Estimated by a model fitted to DFT

surrogate HSE06 gives W on Hf's site next to interstitial K in o-HfO2 [Pca21] a binding energy of the neutral pair of 1.46 eV.
ML-HSE06 predicts that a missing Hf atom beside La replacing a Zr atom in Hf0.5Zr0.5O2 in hafnia's polar orthorhombic form, with Hf and Zr in alternate (001) planes has a binding energy (positive if they attract) (Fermi level at mid-gap) of -0.1 eV.
surrogate HSE06 predicts that the Sr_Al-Sr_Al complex in sapphire (Al2O3) (remark: shallow levels aren't counted) has a E_C − ε(-1/-2) of 6.17 eV.
surrogate HSE06 gives F replacing a C atom next to F at a C site in 4H-SiC a binding energy of the pair in charge state 0 of 2.36 eV.